- orthorhombic Hg2InO4PbTe4 [Pmc21]: ML-r2SCAN+U and HSE06 highest piezoelectric harvester figure of merit 1.53 GPa
- Li3BiO3 [I-43m]: ML-r2SCAN highest piezoelectric harvester figure of merit 0.00 GPa
- tetragonal ordered Hg0.5Zn0.5Te [P-4m2]: ML-r2SCAN+rVV10 and r2SCAN highest piezoelectric harvester figure of merit 0.09 GPa
- orthorhombic AgLiN2O4 [Fdd2]: ML-r2SCAN highest piezoelectric harvester figure of merit 0.54 GPa